Crystal	Theory	Remark	Static relative permittivity εr
non-crystalline GeAsTe (atomic ratio Ge:As:Te = 46:28:26)	ML-r²SCAN	a learned potential made the glass	25.7
amorphous In48Sn24La22Ga6 oxide	ML-r²SCAN	a learned potential made the glass	17.3